Calculated results with some random noise added

compound, space group, case, theory, remark, result
Y3Al5O12 (yttrium aluminum garnet), Ia-3d, "migration of the Ti interstitial, garnet, +4 charge state", approximate r2SCAN meta-GGA, "In r2SCAN a form with the displaced host atom further from the guest, or the host further rearranged, lies up to 0.2 eV below the lowest compact form", E_mig for 3D diffusion 1.36 eV
TaN, P-6m2, "Zn migration by the vacancy mechanism, WC-type, on Ta's site, paired with a vacancy of Ta", approximate r2SCAN meta-GGA, -, migration barrier within the (0 0 1) plane 2.62 eV
BN, P63/mmc, "Ge migration by the interstitial mechanism, hexagonal, charge +2", approximate HSE06 hybrid DFT, -, migration barrier within the (0 0 1) plane 0.47 eV
ordered In0.5Ga0.5As, P-4m2, "migration of the B interstitial, ordered zinc-blende, +1 charge state", approximate HSE06 hybrid DFT, -, migration barrier within the (0 0 1) plane 1.2 eV
Ge, Fd-3m, "Sn migration by the interstitial mechanism, diamond-cubic, charge +2", approximate HSE06 hybrid DFT, -, E_mig for 3D diffusion 1.14 eV
ZnO (zinc(II) oxide), P63mc, "migration of the La interstitial, wurtzite, +3 charge state", approximate r2SCAN meta-GGA, "In r2SCAN a form with the displaced host atom further from the guest, or the host further rearranged, lies up to 0.5 eV below the lowest compact form", E_mig for 3D diffusion 1.52 eV
LiTaO3 (lithium tantalate), R3c, "migration of the N interstitial, rhombohedral, +3 charge state", approximate r2SCAN meta-GGA, -, migration barrier within the (0 0 1) plane 1.33 eV
SiO2 (silicon dioxide), P3221, "migration of the Al interstitial, α-quartz, +3 charge state", approximate r2SCAN meta-GGA, -, migration energy along [0 0 1] 0.08 eV
YF3 (yttrium trifluoride), Pnma, "migration of the Br interstitial, orthorhombic, -1 charge state", approximate HSE06 hybrid DFT, -, migration barrier within the (1 0 0) plane 1.64 eV
GaP (gallium(III) phosphide), F-43m, "migration of the Ta interstitial, zinc-blende, neutral, unpaired electrons: 1", approximate r2SCAN meta-GGA, "The search reached its limit of time before it had tried every likely hop, so a lower path is likelier than usual; If the spin changes on the way, to 3 unpaired electrons, the barrier in r2SCAN could be as low as 1.66 eV; If the spin changes on the way, to 3 unpaired electrons, the barrier in HSE06 could be as low as 1.70 eV", E_mig for 3D diffusion 2.04 eV
Ni (nickel), Fm-3m, "Ni-vacancy-assisted migration of Ni-site Nb, fcc", approximate r2SCAN meta-GGA, -, E_mig for 3D diffusion 1.63 eV
BAs (boron arsenide), F-43m, "B-vacancy-assisted migration of B-site Ga, zinc-blende, -3 charge state", approximate r2SCAN meta-GGA, The r2SCAN search in 216 sites also met a path whose top is at only about 3.4 eV, E_mig for 3D diffusion 3.65 eV
Ga2O3 (gallium(III) oxide), C2/m, "migration of the As interstitial, β-phase, +5 charge state", approximate r2SCAN meta-GGA, "r2SCAN's barrier changed by +0.31 eV from the smaller supercell to the larger, so it may not be converged in the cell's size; In r2SCAN a form with the displaced host atom further from the guest, or the host further rearranged, lies up to 0.4 eV below the lowest compact form", migration energy along [0 0 1] 1.1 eV
GaN, P63mc, "Ge migration by the interstitial mechanism, wurtzite, charge +4", approximate HSE06 hybrid DFT, "In r2SCAN a form with the displaced host atom further from the guest, or the host further rearranged, lies up to 0.5 eV below the lowest compact form", migration barrier within the (0 0 1) plane 1.95 eV
InGaZnO4 (IGZO), P2/m, "migration of the Sn interstitial, ordered crystalline, +4 charge state", approximate r2SCAN meta-GGA, "In r2SCAN a form with the displaced host atom further from the guest, or the host further rearranged, lies up to 0.9 eV below the lowest compact form", migration energy along [0 1 0] 1.38 eV
AlAs, F-43m, "Be migration by the vacancy mechanism, zinc-blende, on Al's site, paired with a vacancy of Al, charge -4", approximate HSE06 hybrid DFT, "The guest and the vacancy have formal charges of one sign, so they may repel, and be kept together only by the definition", E_mig for 3D diffusion 1.92 eV